Machine-learning estimates, not calculations

ML-r2SCAN+rVV10 run on monoclinic ZrSe₃(001) covered by tetragonal BaNb₄O₆(001) (remark: this method failed a lab check: work of separation) finished: separation work = 1 J/m²